Ga4 Y3 Zn7 (C2/m), (001) surface plane | ML-DFT (r2SCAN) | work function φ 4.11 eV
LaSi3TeH5 (P-1) | ML-DFT (r2SCAN) | formation energy from the elements -0.32 eV atom⁻¹
Ga2 Mg1 N4 Si1 (Pmn2<sub>1</sub>), (001) surface plane | an ML model of the study of adsorption in HSE06 (starting from r2SCAN+rVV10's structures) | HSE06 adsorption energy of O 1.88 eV
rhombohedral molybdenum disulfide (0001)/orthorhombic bismuth metasilicate (110) | ML-r2SCAN+rVV10 with HSE06 band edges | valence band step from Bi<sub>2</sub>SiO<sub>5</sub> to MoS<sub>2</sub> 0.39 eV